amorphous silicon strontium tantalum oxynitride (Sr/(Si+Sr+Ta) = 0.21, Ta/(Si+Sr+Ta) = 0.06, N/(N+O) = 0.09)
functional: ML-r2SCAN
remark: a learned potential made the glass
ΔE$_f$: -2.8 eV atom⁻¹

tetragonal SrGa$_4$(112)/chalcopyrite silver indium telluride (110) Schottky contact
functional: ML-r²SCAN+rVV10 with HSE06 band edges
remark: this method failed a lab check
n-type Schottky barrier height: 0.1 eV

Cu$_7$Mn$_2$C$_2$S$_{12}$ (No. 1)
functional: ML-r2SCAN
E$_f$: -0.3 eV atom⁻¹

platinum(111)–monolayer germanium monosulfide interface
functional: ML-r²SCAN+rVV10 with HSE06 band edges
remark: this method failed a lab check
n-type Schottky barrier height: 1.2 eV

TiSi31 (I-43m)
functional: ML-r2SCAN
E$_f$: 0.1 eV atom⁻¹

AuMg$_3$Ra$_4$ (No. 25), (001)-oriented surface
functional: ML-RPBE
RPBE adsorption energy of N: -0.7 eV

Rh$_3$Ag$_2$Ge (No. 166), (01$\bar{1}$2)-oriented surface
functional: ML-RPBE
RPBE adsorption energy of O: 0.9 eV

Cr$_4$Te$_3$Se (No. 65), (100)-oriented surface
functional: ML-r2SCAN
specific surface energy: 0.4 J/m2

hafnium(0001)/magnesium titanate (10$\bar{1}$4)
functional: ML-r²SCAN+rVV10 with HSE06 band edges
n-type Schottky barrier height: 0.7 eV

cubic MgSe$_2$(100)/tetragonal germanium dioxide (100) stack
functional: ML-r²SCAN+rVV10 with HSE06 band edges
band offset VBM(film) − VBM(substrate): 3.0 eV

tantalum diselenide–monolayer platinum disulfide interface
functional: ML-r²SCAN+rVV10 with HSE06 band edges
remark: this method failed a lab check
n-type Schottky barrier height: 1.3 eV

amorphous Sr$_{0.8}$Al$_{0.2}$O$_{1.1}$ deposited on gallium nitride
functional: ML-r²SCAN with hybrid band edges
remark: a learned potential made the glass; this method failed a lab check
conduction band offset (barrier for electrons): 1.5 eV

Au$_2$RhLa (No. 119)
functional: ML-r2SCAN
estimated E$_{gap}$: 0.0 eV

amorphous Si0.6Al0.4O1.54P0.17 on 4H-SiC
functional: ML-r²SCAN with hybrid band edges
remark: a learned potential made the glass; this method failed a lab check
conduction band offset (barrier for electrons): 2.4 eV

ReCa$_6$ (No. 63), (151)-oriented surface
functional: ML-PBEsol
work function Φ: 2.8 eV

ZrCaAs$_2$ (No. 79), (001)-oriented surface
functional: ML-r2SCAN
specific surface energy: 0.6 J/m2

Cu2HfS3 (P21/m)
functional: ML-r2SCAN
bulk modulus K: 40 GPa

ZnCdSe (Zn fraction 0.3125)/aluminum antimonide heterojunction, coherently strained to (110)-oriented GaSb
functional: ML-HSE06 + spin-orbit coupling
remark: this method failed a lab check
band offset CBM(second layer) − CBM(first layer): 1.2 eV

HgAc2Te4 (R-3m)
functional: ML-r²SCAN+rVV10
estimated E$_{gap}$: 1.0 eV

TiC on AlGaN2(0001)
functional: ML-r2SCAN
interfacial energy per unit area (γ$_{int}$): -0.6 J/m2

tetragonal VNi$_3$(101)/orthorhombic barium iodide (001) Schottky contact
functional: ML-r²SCAN+rVV10 with HSE06 band edges
remark: this method failed a lab check
n-type Schottky barrier height: 0.9 eV

aluminum arsenide/GaAsSb (Sb fraction 0.375) heterojunction, coherently strained to (001)-oriented InP
functional: ML-HSE06 + spin-orbit coupling
remark: this method failed a lab check
band offset CBM(second layer) − CBM(first layer): -0.2 eV

Zr16C8SO3 (P-1), (22-1) surface
functional: ML-r2SCAN
work function Φ: 3.2 eV

B$_{0.37}$W$_{0.37}$Mo$_{0.13}$Co$_{0.13}$ metallic glass
functional: ML-r2SCAN
remark: a learned potential made the glass
density: 13.4 g/cm3